Estimates for ideal, clean interfaces

With ML-estimated r²SCAN+rVV10, we obtain for TaN (11-20) (P-6m2)/hexagonal Zr5Si3 (0001) an ideal work of separation of 3.3 J m-2.